{"formula": "CoAl(110)/Ti-terminated Ti2SnC(0001)", "xc": "ML-r²SCAN+rVV10", "remark": "this method failed a lab check", "work of separation [J/m²]": 4.65}
{"formula": "Na(110)/ZnAl2O4(001)", "xc": "ML-r²SCAN+rVV10", "remark": "this method failed a lab check", "work of separation [J/m²]": 0.65}
{"formula": "Cu(001)/LaOCl(001)", "xc": "ML-r²SCAN+rVV10", "remark": "this method failed a lab check", "work of separation [J/m²]": 0.49}
{"formula": "Sn(100)/Mg-terminated MgB2(0001)", "xc": "ML-r²SCAN+rVV10", "remark": "this method failed a lab check", "work of separation [J/m²]": 1.66}
{"formula": "Ti(0001)/Ta3N5(110)", "xc": "ML-r²SCAN+rVV10", "remark": "this method failed a lab check", "work of separation [J/m²]": 3.76}
{"formula": "Fe(110)/ReB2(10−10)", "xc": "ML-r²SCAN+rVV10", "remark": "this method failed a lab check", "work of separation [J/m²]": 5.10}
{"formula": "Zn(0001)/PbWO4(101)", "xc": "ML-r²SCAN+rVV10", "remark": "this method failed a lab check", "work of separation [J/m²]": 0.45}
{"formula": "Ce(111)/Ti2N(111)", "xc": "ML-r²SCAN+rVV10", "remark": "this method failed a lab check", "work of separation [J/m²]": 2.57}
{"formula": "Co(0001)/Li-terminated LiAlO2(101)", "xc": "ML-r²SCAN+rVV10", "remark": "this method failed a lab check", "work of separation [J/m²]": 0.78}
{"formula": "Ir(111) on Na2O(110) (antifluorite structure)", "xc": "ML-r²SCAN+rVV10", "remark": "this method failed a lab check", "work of separation [J/m²]": 1.24}
{"formula": "CuZn(110)/V-terminated V2AlC(0001)", "xc": "ML-r²SCAN+rVV10", "remark": "this method failed a lab check", "work of separation [J/m²]": 4.14}
{"formula": "Sb(0001) on MoN(10−10) (δ-MoN structure)", "xc": "ML-r²SCAN+rVV10", "remark": "this method failed a lab check", "work of separation [J/m²]": 0.65}
{"formula": "Pd(111) on N-ended TaN(11−21) (ε-TaN structure)", "xc": "ML-r²SCAN+rVV10", "remark": "this method failed a lab check", "work of separation [J/m²]": 3.15}
{"formula": "Sb(0001)/Ta2Si(101)", "xc": "ML-r²SCAN+rVV10", "remark": "this method failed a lab check", "work of separation [J/m²]": 1.84}
{"formula": "Sr(001)/ZnO(10−10)", "xc": "ML-r²SCAN+rVV10", "remark": "this method failed a lab check", "work of separation [J/m²]": 1.63}
{"formula": "AgMg(110) on Ta2B(101) (CuAl2 structure)", "xc": "ML-r²SCAN+rVV10", "remark": "this method failed a lab check", "work of separation [J/m²]": 2.84}